ML-r²SCAN predicts that B6Ge5Li (space group P-62m) has an interband ε_2 at 1.25 eV of 5.65.

ML-r²SCAN predicts that Cu4RhY (space group Cmmm) has an interband ε_2 at 1.25 eV of 35.9.

ML-r²SCAN predicts that AlIn2Mg4 (space group I4/mmm) has an interband ε_2 at 1.25 eV of 52.0.

ML-r²SCAN predicts that SSc2 (space group P63/mmc) has an interband ε_2 at 1.25 eV of 14.7.

ML-r²SCAN gives CoPd2S3 (space group Fmmm) an interband ε_2 at 1.25 eV of 17.5.

ML-r²SCAN+U gives Li2V6O13 (space group C2/m) an interband ε_2 at 1.25 eV of 3.63.

ML-r²SCAN predicts that MgPdPtY (space group Cmm2) has an interband ε_2 at 1.25 eV of 26.6.

ML-r²SCAN gives As2CaY2 (space group P4/mbm) an interband ε_2 at 1.25 eV of 12.6.

ML-r²SCAN predicts that Nb48CuAg7Pd8 (space group Pm-3n) has an interband ε_2 at 1.25 eV of 54.6.

ML-r²SCAN+rVV10 predicts that Sr4Ag9Sn2Ge6Bi2 (space group P2/m) has an interband ε_2 at 1.25 eV of 19.5.

ML-r²SCAN predicts that Mg2Ni2Sn (space group C2/c) has an interband ε_2 at 1.25 eV of 27.1.

ML-r²SCAN gives SrCa2YPd6 (space group P4/mmm) an interband ε_2 at 1.25 eV of 22.8.

ML-r²SCAN gives Sr3TiIn13Ni3 (space group P-3m1) an interband ε_2 at 1.25 eV of 40.0.

ML-r²SCAN predicts that Y3Ag4In2 (space group C2/m) has an interband ε_2 at 1.25 eV of 23.8.

ML-r²SCAN gives Ir15Sn12Ta2Y (space group R-3m) an interband ε_2 at 1.25 eV of 25.2.

ML-r²SCAN gives SrTe6Y4 (space group I4mm) an interband ε_2 at 1.25 eV of 2.82.

ML-r²SCAN predicts that AlGaNi2Rh4 (space group P4/mmm) has an interband ε_2 at 1.25 eV of 34.4.

ML-r²SCAN predicts that Ba4Pt2Zn (space group Cm) has an interband ε_2 at 1.25 eV of 19.9.

ML-r²SCAN predicts that AgMgPt (space group Cm) has an interband ε_2 at 1.25 eV of 20.5.

ML-r²SCAN predicts that Sr3GaSn3 (space group C2/m) has an interband ε_2 at 1.25 eV of 15.7.

ML-r²SCAN gives BaGaGeSi2Sr2 (space group P-4) an interband ε_2 at 1.25 eV of 11.8.

ML-r²SCAN predicts that Ag6Al2Ge (space group C2/m) has an interband ε_2 at 1.25 eV of 33.1.

ML-r²SCAN predicts that NbSi (space group Pnma) has an interband ε_2 at 1.25 eV of 27.6.

ML-r²SCAN predicts that Co2Hf2Zn (space group Immm) has an interband ε_2 at 1.25 eV of 31.1.

ML-r²SCAN gives Ag10InSr (space group Pmmm) an interband ε_2 at 1.25 eV of 21.9.

ML-r²SCAN predicts that Mn7Si2Y (space group I4/mmm) has an interband ε_2 at 1.25 eV of 27.0.

ML-r²SCAN gives Al4HfPd (space group I-4) an interband ε_2 at 1.25 eV of 35.3.

ML-r²SCAN predicts that Cr3Si-type PtTi3 has an interband ε_2 at 1.25 eV of 45.5.

ML-r²SCAN gives Au7Ir (space group Im-3m) an interband ε_2 at 1.25 eV of 33.2.

ML-r²SCAN predicts that Pb2PdPtSn2Y16 (space group P3m1) has an interband ε_2 at 1.25 eV of 25.9.

ML-r²SCAN gives NNbTi (space group P-3m1) an interband ε_2 at 1.25 eV of 35.3.

ML-r²SCAN gives niobium iron antimonide (space group Pnma) an interband ε_2 at 1.25 eV of 32.2.